Learned estimates of DFT results.

[ML-r2SCAN meta-GGA] Zr₄AsTe₃ (Pm3̄m): incompressibility = 97 GPa
[ML-r2SCAN meta-GGA] Pb₃Pt (Im3̄m): incompressibility = 68 GPa
[ML-r2SCAN+rVV10] Sn₂Sr₆CO (Fm3̄m): incompressibility = 43.3 GPa
[ML-r2SCAN meta-GGA] CdK₄SF₄ (P1): incompressibility = 29.7 GPa
[ML-r2SCAN meta-GGA] ErBO3 (R-3c): incompressibility = 160 GPa
[ML-r2SCAN meta-GGA] HfMgY₂ (P4/mmm): incompressibility = 50.3 GPa
[ML-r2SCAN meta-GGA] Nb2In4Ag9Ge8Au2 (Cm): incompressibility = 85 GPa
[ML-r2SCAN meta-GGA] Ru₅NbSc₄ (P4mm): incompressibility = 166 GPa
[ML-r2SCAN meta-GGA] Mg₂Cu₂SiSn₅Pd₁₁ (Cmc2₁): incompressibility = 134 GPa
[ML-r2SCAN+rVV10] C₅H₄N₂O₅Pb (P2₁/c): incompressibility = 31.6 GPa
[ML-r2SCAN meta-GGA] In₃Sc₂ (P4/mmm): incompressibility = 69 GPa
[ML-r2SCAN meta-GGA] ZrHo₃N₄ (Cmmm): incompressibility = 203 GPa
[ML-r2SCAN meta-GGA] SnMgCaSiP₄ (Pc): incompressibility = 58 GPa
[ML-r2SCAN meta-GGA] Al₂In₄Ba₃ (C2/m): incompressibility = 34.6 GPa
[ML-r2SCAN meta-GGA] Zn₂PdY₂ (R3̄c): incompressibility = 79 GPa
[ML-r2SCAN meta-GGA] Au₃Na₂O (R3̄m): incompressibility = 78 GPa